Q: What does ML-DFT-r2SCAN give for CdO6PTa in P312, #149?
A: The electronic dielectric constant is 4.1.

Task: estimate the ML-r2SCAN and HSE06 result for AtBa2LuO6 in Fm-3m, #225.
Answer: electronic dielectric constant 4.5

Task: estimate the ML-DFT-r2SCAN result for N3NaSi2 in Cmc2_1, #36.
Answer: electronic dielectric constant 4.0

Task: estimate the ML-DFT-HSE06 result for Li2GaF5 in Immm.
Answer: electronic dielectric constant 2.0

Q: What does ML-DFT-HSE06 give for F6FeY in Fm-3m, #225?
A: The electronic dielectric constant is 2.0.

Q: What does ML-DFT-r2SCAN give for Ag2GeHgSSe3 in P1, #1?
A: The ion-clamped dielectric constant (r²SCAN) is 9.

Task: estimate the ML-DFT-HSE06 result for HfO37Sc6Si12Zr in C2/c, #15.
Answer: electronic dielectric constant 3.0

Q: What does ML-r2SCANh give for O3SrV in C2/m, #12?
A: The electronic dielectric constant is 5.4.

Q: What does ML-r2SCAN+U+rVV10 and PBEsol+U give for NaZnBr3 in Pnma?
A: The electronic dielectric constant is 3.7.

Q: What does ML-DFT-HSE06 give for Cd(NO3)2·2H2O in P21/c?
A: The electronic dielectric constant is 2.5.

Task: estimate the ML-DFT-r2SCAN result for N2O7Pt in P-1, #2.
Answer: ion-clamped dielectric constant (r²SCAN) 3.7

Task: estimate the ML-DFT-HSE06 result for Lu6Mo2O18U in P3, #143.
Answer: electronic dielectric constant 4.5

Q: What does ML-r2SCAN and HSE06 give for BaV(PO4)2 in C2/m?
A: The electronic dielectric constant is 3.3.

Task: estimate the ML-DFT-r2SCAN result for WBe16Sn7Ge8As32 in P-4.
Answer: ion-clamped dielectric constant (r²SCAN) 12

Q: What does ML-DFT-r2SCAN give for AgCsF6Sn in P312, #149?
A: The ion-clamped dielectric constant (r²SCAN) is 2.1.

Task: estimate the ML-DFT-HSE06 result for Ag2AsAuS4 in C2/c, #15.
Answer: electronic dielectric constant 7.1

Q: What does ML-DFT-HSE06 give for Ba7MoO18Sc6 in R-3, #148?
A: The electronic dielectric constant is 4.2.

Q: What does ML-DFT-HSE06 give for CrO56P16W7 in P-1, #2?
A: The electronic dielectric constant is 3.1.

Task: estimate the ML-DFT-HSE06 result for AuCl4Rb in P2_1/c, #14.
Answer: electronic dielectric constant 3.2

Q: What does ML-DFT-HSE06 give for PbMgGeS4 in I-4?
A: The electronic dielectric constant is 5.9.

Task: estimate the ML-DFT-HSE06 result for PdCoP2O7 in P1.
Answer: electronic dielectric constant 3.4

Q: What does ML-r2SCAN and r2SCAN+rVV10 give for C2H4N5NaO6 in C2/c?
A: The electronic dielectric constant is 2.7.

Task: estimate the ML-DFT-r2SCAN result for SrMgZn2CdP6 in I-4m2.
Answer: electronic dielectric constant 10

Task: estimate the ML-DFT-r2SCAN result for ScZn3As3 in Pnma.
Answer: electronic dielectric constant 16